We used a machine-learned model to estimate what the named method would give for every value below; these are not calculations or measurements. Some random noise has been added.

Density functional theory with ML-estimated r²SCAN puts the bulk-to-interface segregation energy for one scandium atom in an interstitial position at the plane of contact between a-Al2Mg2O5 and Si(001) (remark: an idealized interface; a learned potential made the glass) at -1.9 eV.
Density functional theory with ML-estimated r²SCAN puts the segregation energy (minimum dopant energy over interface sites minus its energy within the semiconductor) for interstitial cobalt located at the Si(001)/a-Hf2La2O7 boundary (remark: an idealized interface; a learned potential made the glass) at 0.3 eV.
ML-estimated r²SCAN | a single cobalt interstitial at the Cr3Si/Si(001) interface (remark: an idealized interface) | best-site segregation energy | -2.9 eV
Density functional theory with ML-estimated r²SCAN puts the segregation energy for the Ni_i defect located at the Si(111)/HfIr3 boundary (remark: an idealized interface) at -1.79 eV.
When the Co_i defect at an interface site in the a-In0.9P0.1O1.6/Si(001) stack (remark: an idealized interface; a learned potential made the glass) is treated with ML-estimated r²SCAN, the segregation energy (final minus initial energy as the dopant leaves the semiconductor interior for the best interface site) is -0.1 eV.
Our ML-estimated r²SCAN estimate of the dopant segregation energy (positive if the dopant prefers the semiconductor interior to every interface site) for sulfur at an interstitial site at an interface site in the Gd/Si(001) stack (remark: an idealized interface) is -6.4 eV.
With exchange and correlation described by ML-estimated r²SCAN, the interface segregation energy (referenced to the dopant inside the semiconductor, negative if the best interface site attracts it) for one titanium atom in an interstitial position placed at the Au2Ga-on-Si(110) interface (remark: an idealized interface) is -0.9 eV.
Property: interface segregation energy; system: a single ruthenium interstitial at the interface that Si(111) forms with CoSi (remark: an idealized interface); ML-estimated r²SCAN value: -2.63 eV.
The bulk-to-interface segregation energy for interstitial boron sitting between the PtSn4 film and the Si(110) surface (remark: an idealized interface), according to ML-estimated r²SCAN, is about -3.6 eV.
Evaluating the dopant segregation energy (positive if the dopant prefers the semiconductor interior to every interface site) for the Cr (bcc)/Si(001) heterointerface hosting one sodium atom in an interstitial position (remark: an idealized interface) with ML-estimated r²SCAN gives -1.7 eV.
The ML-estimated r²SCAN data give the solute segregation energy (energy with the dopant at its preferred interface site less that with it in the semiconductor) for indium at a site normally held by Si at the interface of a-SiO2 on Si(001) (remark: an idealized interface; a learned potential made the glass) as about -0.51 eV.
ML-estimated r²SCAN puts the dopant segregation energy (positive if the dopant prefers the semiconductor interior to every interface site) for an interface between CaGe and Si(001) containing an interstitial boron atom (remark: an idealized interface) at -2.5 eV.
